I_Se in ScCuSe2 (P2_1/c) was studied in ML-hybrid DFT (HSE06) (remark: further charges may be stable), where its transition level ε(+/0) measured from the VBM equals 1.5 eV.

Sc2Zr3Zn3 (C2/m) was studied in ML-DFT (r2SCAN), where its bulk modulus K equals 89 GPa.